compound & symmetry & system & theory & remark & result \\
\hline
ScPd3 on Ge(111) & - & - & ML-r²SCAN & - & interfacial energy 0.26 J/m² \\
a-Al26.4Mg12P2.9O58.8 & - & - & ML-r²SCAN+rVV10 & a learned potential made the glass & ΔEf -3.10 eV/atom \\
orthorhombic Ra2MgP2 & Aea2, #41 & - & ML-r²SCAN+rVV10 & without LO-TO splitting & ω_max(Γ) 304 cm-1 \\
Sc2HfIr9 & P4/mmm & - & ML-r²SCAN & - & formation energy per atom -0.71 eV/atom \\
cubic Mn3Ni4Sb5 & P-43m, #215 & - & ML-r²SCAN & - & estimated band gap 0.00 eV \\
a-SiO2 with a Mg3Be metal gate & - & - & ML-r²SCAN & a learned potential made the glass; this method failed a lab check & EWF 3.38 eV \\
tetragonal K3NiScGeO4 & P4/nmm, #129 & - & ML-r²SCAN+rVV10 & - & bulk modulus B 56 GPa \\
triclinic TiW2Se3S3 & P1, #1 & - & ML-r²SCAN+U & - & formation energy per atom -0.93 eV/atom \\
monoclinic Ag2ZrTe3 & C2/m, #12 & v_Ag & ML-r²SCAN+rVV10 with HSE06 band edges & further charges may be stable & acceptor level (-/0) above Ev 0.01 eV \\
Zn (10-10)/ML TiS3 contact & - & - & ML-r²SCAN+rVV10 & - & rigid work of separation 0.45 J/m² \\
triclinic CaTe2O5 & P-1, #2 & (10-1) surface plane, from the bulk band edges & ML-HSE & - & valence band maximum below the vacuum level 6.48 eV \\
Bi2O2S (021)/BaHfN2 (001) stack & - & - & ML-r²SCAN+rVV10 with HSE06 band edges & - & barrier height for holes going from Bi2O2S to BaHfN2 -0.97 eV \\
rhombohedral Sr8Zn10AgAu7 & R-3, #148 & - & ML-r²SCAN & - & shear modulus 16.0 GPa \\
a-Al2O3 with a Rh3Hf metal gate & - & - & ML-r²SCAN & a learned potential made the glass; this method failed a lab check & EWF 4.50 eV \\
a-Al18.4Si16.3Ta1.4O63.8 & - & - & ML-r²SCAN & a learned potential made the glass & estimated band gap including tail states 4.34 eV \\
tetragonal Mg6Zr2Zn & I4/mmm, #139 & (001) surface plane & ML-r²SCAN+rVV10 & - & surface energy 0.85 J/m² \\